ML-HSE06 + SOC predicts that the interface of In₀.₄₃₇₅Ga₀.₅₆₂₅As₀.₁₂₅P₀.₈₇₅ with Ga₀.₈₇₅In₀.₁₂₅P (substrate: AlAs₀.₅P₀.₅(001)) (remark: this method failed a lab check) has a conduction-band offset (second layer minus the first layer) of 0.03 eV.
ML-HSE06 + SOC predicts that the interface of ZnTe₀.₇₅S₀.₂₅ with Al₀.₉₃₇₅In₀.₀₆₂₅As (substrate: AlP₀.₈₁₂₅Sb₀.₁₈₇₅(110)) (remark: this method failed a lab check) has a conduction-band offset (second layer minus the first layer) of -0.26 eV.
ML-HSE06 + SOC predicts that the interface of Ga₀.₈₇₅In₀.₁₂₅As with InP₀.₈₇₅As₀.₁₂₅ (substrate: GaAs(110)) (remark: this method failed a lab check) has a conduction-band offset (second layer minus the first layer) of -0.04 eV.
ML-HSE06 + SOC predicts that the interface of In₀.₀₆₂₅Ga₀.₉₃₇₅As₀.₇₅P₀.₂₅ with Ga₀.₅Al₀.₅P (substrate: In₀.₁₂₅Al₀.₈₇₅As(110)) (remark: this method failed a lab check) has a conduction-band offset (second layer minus the first layer) of 0.09 eV.
ML-HSE06 + SOC predicts that GaAs0.8125Sb0.1875/Hg0.125Zn0.875S on ZnSe(001) (remark: this method failed a lab check) has a conduction-band offset (second layer minus the first layer) of -0.05 eV.
ML-HSE06 + SOC gives the interface of Ga₀.₃₇₅Al₀.₆₂₅As with GaAs₀.₁₈₇₅P₀.₃₇₅Sb₀.₄₃₇₅ (substrate: Ge(110)) (remark: this method failed a lab check) a conduction-band offset (second layer minus the first layer) of -0.06 eV.
ML-HSE06 + SOC gives GaAs0.0625Sb0.9375/Al0.6875Ga0.3125Sb on ZnTe(001) (remark: this method failed a lab check) a conduction-band offset (second layer minus the first layer) of 0.47 eV.
ML-HSE06 + SOC predicts that the interface of Ga₀.₈₇₅Al₀.₁₂₅Sb with In₀.₄₃₇₅Ga₀.₅₆₂₅As₀.₇₅Sb₀.₂₅ (substrate: GaSb(001)) (remark: this method failed a lab check) has a conduction-band offset (second layer minus the first layer) of -0.79 eV.
ML-HSE06 + SOC gives the interface of GaSb₀.₈₇₅As₀.₁₂₅ with Zn₀.₃₁₂₅Cd₀.₆₈₇₅Se₀.₉₃₇₅Te₀.₀₆₂₅ (substrate: InP(001)) (remark: this method failed a lab check) a conduction-band offset (second layer minus the first layer) of -0.63 eV.
ML-HSE06 + SOC gives ZnSe0.6875Te0.3125/Hg0.3125Zn0.6875S0.875Se0.125 on Si0.5Ge0.5(001) (remark: this method failed a lab check) a conduction-band offset (second layer minus the first layer) of -0.73 eV.
ML-HSE06 + SOC predicts that the interface of Ga₀.₈₇₅In₀.₁₂₅As with Ga₀.₃₁₂₅In₀.₆₈₇₅P (substrate: In₀.₃Ga₀.₇As(110)) (remark: this method failed a lab check) has a conduction-band offset (second layer minus the first layer) of 0.25 eV.
ML-HSE06 + SOC gives the interface of Al₀.₇₅In₀.₂₅P with Ga₀.₇₅In₀.₂₅As (substrate: GaAs(001)) (remark: this method failed a lab check) a conduction-band offset (second layer minus the first layer) of -0.17 eV.
ML-HSE06 + SOC gives the interface of GaP₀.₇₅As₀.₂₅ with Si (substrate: GaAs(110)) (remark: this method failed a lab check) a conduction-band offset (second layer minus the first layer) of -0.55 eV.
ML-HSE06 + SOC predicts that the interface of Al₀.₈₁₂₅In₀.₁₈₇₅Sb with CdTe (substrate: CdTe(001)) (remark: this method failed a lab check) has a conduction-band offset (second layer minus the first layer) of -0.40 eV.
ML-HSE06 + SOC predicts that MgSe0.8125Te0.1875/Al0.3125Ga0.6875Sb on InP(001) (remark: this method failed a lab check) has a conduction-band offset (second layer minus the first layer) of 0.02 eV.
ML-HSE06 + SOC predicts that the interface of In₀.₁₈₇₅Al₀.₇₅Ga₀.₀₆₂₅N with Ga₀.₇₅In₀.₂₅N (substrate: GaN(0001)) (remark: this method failed a lab check) has a conduction-band offset (second layer minus the first layer) of -0.95 eV.